Neural-network predictions (not first-principles results).

[ML-r²SCAN with HSE06 band edges] film of Mo8P5 on AlN (000-1) (remark: this method failed a lab check): hole barrier height = 3.20 eV
[ML-r²SCAN] CsAtF2 [R-3m]: estimated smallest valence-to-conduction band separation at the same k-point = 2.49 eV